Surrogate-model predictions

Q: What does ML-r²SCAN+rVV10 give for a scandium dodecaboride (100) (Fm-3m)/tungsten trioxide (001) (P4/nmm) stack (remark: this method failed a lab check: work of separation)?
A: The work of separation is 1.6 J/m².